Neural-network predictions.

Calculations on B diffusion via vacancies in hexagonal MoB2 (P6/mmm, #191) (path: the easiest) with ML-r2SCAN on a learned potential's paths yield a migration energy ΔEm of 1.14 eV.
Calculations on S diffusion via vacancies in tetragonal Sc4Nb3GePdS9 (I-42m, #121) (path: the easiest) with ML-r2SCAN on a learned potential's paths yield a migration energy ΔEm of 1.58 eV.